These calculated values have been blurred a little, so none is exact.

The approximate HSE06 number for the energy change on moving the impurity from bulk germanium to the interface of Al incorporated on Ge or Si sites at the boundary between the Ge layer and the underlying Si(001) (1.69·10¹⁴ at./cm²) is 0.0 eV.
Result for B on Ge's site next to P on Ge's site in diamond-cubic Ge (Fd-3m), approximate r2SCAN level, minimum energy found with respect to the nearest pair for charge 0 and defect–defect distance 4.71 Å: 0.18 eV.
The approximate r2SCAN value of the ΔE_m for 3D migration for vacancy-mediated oxygen diffusion on the silicon sublattice in Si (charge state -1, unpaired electrons: 1) (remark: The program warned of excitonic_instability at the lowest form or on the highest hop, so an electronic state may not be the lowest; In HSE06 the form with 3 unpaired electrons is 0.09 eV lower, and its own barrier is 2.28 eV) is about 1.61 eV.
Evaluating the vacancy formation energy E_f for Mg migration by the vacancy mechanism in Ta (Im-3m, bcc, on Ta's site, paired with a vacancy of Ta) with approximate r2SCAN gives 3.0 eV.
What does approximate r²SCAN (VASP, relaxed) give for the change in electron Schottky barrier height of B substituting for Si in plane 3 (site 1, 4 Si neighbors) at the a-Ni₀.₅₀Si₀.₅₀/Si interface, sample 4? about 0.43 eV.
For B for Si in plane 2 (site 1, with 2 Ge and 2 Si as neighbours) at a contact of amorphous Ti0.33(Si,Ge)0.67 on Si0.5Ge0.5, sample 2, the approximate r²SCAN (Ansatz, on VASP's structure) change in electron Schottky barrier height is about 0.31 eV.
The activation energy of diffusion for vacancy-mediated copper diffusion on the platinum sublattice in Pt, according to approximate r2SCAN, is 1.78 eV.
In the approximate r²SCAN (VASP, unrelaxed, k points: 4, spin orbit: False) description of the indium dopant replacing germanium at site 3 of atomic plane 5 (coordinated by 2 Ge and 2 Si) at the interface between Si₀.₅Ge₀.₅ and amorphous Ti₀.₅₀(Si,Ge)0.50, sample 10, the change in electron Schottky barrier height is 0.7 eV.
Next is Y on Al's site next to interstitial H in alpha-Al2O3 (R-3c), where approximate HSE06 puts the binding energy E_b for neutral defects (positive = bound) at 0.28 eV.
The approximate HSE06 metastable ε(2−/3−) − E_v for the aluminum–silicon complex (Al(Hf)–Si(Hf)) in monoclinic ordered Hf₀.₅Zr₀.₅O₂ (Pc, long-range-ordered alloy) (remark: some electrons of Al_Hf–Si_Hf(-3) may be the host's own) is 4.89 eV.
[approximate r²SCAN+rVV10 with HSE06 band edges] The conduction band discontinuity ΔE_c (positive if higher in MoS₂) for 1L-MoS₂/1L-WS₂ is -0.29 eV.
The approximate r²SCAN (VASP, relaxed) E_seg (bulk → site) for the Si/amorphous Ni₀.₅₀Si₀.₅₀ interface (sample 3) with C in place of Si at site 3 of layer 1 (neighboring atoms: 1 Ni and 3 Si) is about 0.53 eV.
The value we adopt for the approximate r2SCAN binding energy E_b for (Sr(Hf)-Ti(Hf))× from Sr(Hf)× + Ti(Hf)× (positive = bound) of the strontium–titanium complex (Sr(Hf)–Ti(Hf)) in polar orthorhombic HfO₂ (Pca2₁) (remark: the host may rearrange around Sr_Hf–Ti_Hf(0)) is 0.78 eV.
For the per-defect segregation energy of a (101̄2) GB in Ru modeled in a 3-fold cell with its tight site left vacant, approximate r²SCAN (Ansatz, relaxing) yields about -1.70 eV.
The ΔE_m for 3D migration that approximate HSE06 assigns to vacancy-mediated nitrogen diffusion on the oxygen sublattice in trigonal GeO₂ (P3₁21, α-quartz, charge state -1) (remark: At the highest saddle the closed shell isn't the lowest electronic state) is about 3.29 eV.
